CsLaCaF6 (P2_1/m) by ML-r2SCAN shifted to the HSE06 gap -> ν_d 94
C10H8ClN3O4 (P2_1) by ML-r2SCAN+rVV10 shifted to the HSE06 gap -> ν_d 13
BaMgSnF6 (P3) by ML-r2SCAN shifted to the HSE06 gap -> ν_d 37
CsTa3O8 (Ibam) by ML-r2SCAN shifted to the HSE06 gap -> ν_d 31
SrCuMgF7 (P2_1/c) by ML-r2SCAN shifted to the HSE06 gap -> ν_d 19
monoclinic ZnMoO4 by ML-r2SCAN with independent particles and HSE06's gap -> ν_d 17
LiICl6 (C2/m) by ML-r2SCAN shifted to the HSE06 gap + SOC -> ν_d 4.5
C13H10BrNO (P-1) by ML-r2SCAN+rVV10 shifted to the HSE06 gap -> ν_d 13
C9H8BrN3As (P-1) by ML-r2SCAN+rVV10 shifted to the HSE06 gap -> ν_d 12
Ge16H10O6 (P4_2cm) by ML-r2SCAN+rVV10 shifted to the HSE06 gap -> ν_d 7
K3TlBr4 (I4/mmm) by ML-r2SCAN shifted to the HSE06 gap + SOC -> ν_d 15
SrZn3(CO3)4 (R-3) by ML-r2SCAN shifted to the HSE06 gap -> ν_d 63
LaYScAlN4 (P1) by ML-r2SCAN+rVV10 shifted to the HSE06 gap -> ν_d 14
Cs3K3CaBr8 (R-3m) by ML-r2SCAN shifted to the HSE06 gap + SOC -> ν_d 36
LaSi3N5 (P2_12_12_1) by ML-r2SCAN shifted to the HSE06 gap -> ν_d 35
C26H26O8 (P-1) by ML-r2SCAN+rVV10 shifted to the HSE06 gap -> ν_d 14
Cs12Rb2Hf3ZnSe2O12 (C2/m) by ML-r2SCAN+rVV10 shifted to the HSE06 gap -> ν_d 25
RhAsP (Pmc21) by ML-r2SCAN shifted to the HSE06 gap -> ν_d 9
CuCo3(P2O7)2 (P2_1/c) by ML-r2SCAN+U shifted to the HSE06 gap -> ν_d 43
Pr3WO6(BO3) (P63) by ML-r2SCAN shifted to the HSE06 gap -> ν_d 35
Ca3SnSe4 (Pmmm) by ML-r2SCAN+rVV10 shifted to the HSE06 gap -> ν_d 5.9
SrZrSb2O8 (C2/m) by ML-r2SCAN shifted to the HSE06 gap -> ν_d 38
C12H14Cl2CdN2 (P2_1/c) by ML-r2SCAN+rVV10 shifted to the HSE06 gap -> ν_d 29
Ba9Lu2Sc9BiO27 (P1) by ML-r2SCAN shifted to the HSE06 gap + SOC -> ν_d 27
Rb9Mg8Cd5Ga15O40 (P2_1/c) by ML-r2SCAN shifted to the HSE06 gap -> ν_d 35
KRb2CrH6 (Fm-3m) by ML-r2SCAN shifted to the HSE06 gap -> ν_d 31
Sr5Ta2O9Br2 (P6_3/mmc) by ML-r2SCAN shifted to the HSE06 gap -> ν_d 40
CeGdH2F4 (P-6m2) by ML-r2SCAN+rVV10 shifted to the HSE06 gap -> ν_d 61
KNaFeAs2O7 (Cc) by ML-r2SCAN+U shifted to the HSE06 gap -> ν_d 37
BaSbF5 (P2_1/c) by ML-r2SCAN+U shifted to the HSE06 gap -> ν_d 44
RbMnTlCl2F3 (Pm) by ML-r2SCAN+rVV10 shifted to the HSE06 gap -> ν_d 17
SnBrF (P2_12_12_1) by ML-r2SCAN shifted to the HSE06 gap -> ν_d 15